Calculated results with some random noise added

At the approximate hybrid DFT (HSE06) level, the (Cu_i + Ge_Si) complex in elemental silicon-I shows a (+/0) thermodynamic transition level below the conduction band edge of -0.38 eV.
At the approximate hybrid DFT (HSE06) level, the (Si_Zr + Ca_Zr) complex in monoclinic zirconium oxide [P21/c] (remark: some electrons of Ca_Zr–Si_Zr(-3) may be the host's own) shows a (2-/3-) thermodynamic transition level below the conduction band edge of -0.51 eV.
At the approximate hybrid DFT (HSE06) level, C on B's site next to O on N's site in h-BN [P63/mmc] shows a (0/-) thermodynamic transition level below the conduction band edge of 0.16 eV.
According to approximate hybrid DFT (HSE06), C on O's site next to C on O's site in HfO2 [Pca21] (remark: a level of C_O–C_O may be missing) has a (+/0) thermodynamic transition level below the conduction band edge of 2.31 eV.
At the approximate hybrid DFT (HSE06) level, C on N's site next to a vacancy of N in beta-Si3N4 [P63/m] shows a (2+/0) thermodynamic transition level below the conduction band edge of 4.69 eV.
At the approximate hybrid DFT (HSE06) level, Mg on Ga's site next to P on N's site in wurtzite GaN [P63mc] (remark: Mg_Ga–P_N(+5) may not be converged; Mg_Ga–P_N can rearrange into a lower defect) shows a (5+/0) thermodynamic transition level below the conduction band edge of 2.9 eV.